All results below come from a machine-learned surrogate that estimates what the named method would give; none is a calculation or measurement. Some random noise has been added.

Evaluating the complex binding energy for neutral defects (energy released on pairing) for the B–Au complex (B<sub>i</sub>–Au<sub>i</sub>) in beta-Ga<sub>2</sub>O<sub>3</sub> with ML-estimated HSE06 hybrid DFT gives 0.9 eV.
Entry for the Cu-Pd pair (Cu_Ge–Pd_Ge) in diamond-cubic Ge: ML-estimated HSE06 hybrid DFT Eb (isolated defects minus complex) for neutral pair from neutral constituents = 0.8 eV.
[ML-estimated r²SCAN+rVV10] The film-substrate work of separation (including relaxation, with the impurity remaining on the surface where it is more stable) for Pd(001) on Li3PO4(010) with 1.4e15 C atoms per square centimetre trapped beneath the film (remark: this method failed a lab check: a work of adhesion's change between two substrates) is 0.3 J/m2.
The short answer is that the ML-estimated r2SCAN meta-GGA relaxed separation work for the In(101)/MgF2(110) boundary decorated with 0.82 ML of H (remark: not checked against measurements) is 0.09 J/m2.
The value we adopt for the ML-estimated r²SCAN+rVV10 work of separation of polar orthorhombic hafnia-type HfO2(110) covered first with C at a coverage of 0.40 ML and then with Cd(0001) (remark: this method failed a lab check: a work of adhesion's change between two substrates) is 1.0 J/m2.
The predicted relaxed separation energy per unit area for Cu(001) on B-terminated TiB2(0001) with 0.92 ML of N between them (remark: this method has passed no lab check, and failed one on pairs that react), using ML-estimated r²SCAN+rVV10, is about 1.7 J/m2.
